Estimates from a network trained on simulations (not first-principles results):

GaCuCo(101̄2) (P6₃/mmc)
functional: ML-RPBE
ΔE_O (RPBE): 0.19 eV

FeMgLi₃O₆ (C2)
functional: ML-r²SCAN+U
effective mass of electrons: 3.9 m₀

amorphous 52.2Al₂O₃·16.5Li₂O·26.1TiO₂·5.2In₂O₃
functional: ML-r²SCAN with HSE06's shift
remark: a learned potential made the glass; this method failed a lab check
predicted Tauc gap: 4.55 eV

amorphous Ga₆₇Ge₂₃S₁₀
functional: ML-r²SCAN+D3
remark: a learned potential made the glass
ΔE_form: -0.34 eV atom⁻¹